Estimates, from a fitted model

Columns: ML-estimated Debye temperature Θ_D [K]; ML-estimated bulk modulus [GPa]
FeVNbN6: 545 169
La2Ru7: 207 163
SmPdSb: 255 91
Ca3S2(GeO4)3: 423 73
LuNi6Sn6: 314 121
ScMn12: 447 124
GaNb5Br2: 298 106
Cr1.21Te1.9Se0.1: 212 45.1
Pb4CuPd3Sr2: 157 65
Ni4Ga13La3: 325 95
BaCeSb: 174 34.8
Ce7P3: 219 48.2
Na3Cd2SbS6: 232 32.1